Surrogate-model predictions.

[ML-DFT (r2SCAN)] Zr11Sb18 (space group I-42d), (110) surface: surface energy = 0.9 J/m²
[ML-DFT (r2SCAN)] CsNaF2(102) surface (space group Pnma): surface energy = 0.3 J/m²
[ML-DFT (r2SCAN)] Ta5SnSi2(100) surface (space group Fmmm): surface energy = 2.2 J/m²
[ML-DFT (r2SCAN)] Rb2HgPuO6(201) surface (space group C2/m): surface energy = 0.3 J/m²
[ML-DFT (r2SCAN)] RaCeO3(110) surface (space group Pm-3m): surface energy = 0.9 J/m²
[ML-r2SCAN+D4] Zn2GeS4(101) surface (space group Pmn21): surface energy = 0.5 J/m²
[ML-DFT (r2SCAN)] LaZnO2(110) surface (space group P4mm): surface energy = 0.7 J/m²
[ML-DFT (r2SCAN)] PrNiAu4(11-20) surface (space group P-6m2): surface energy = 1.1 J/m²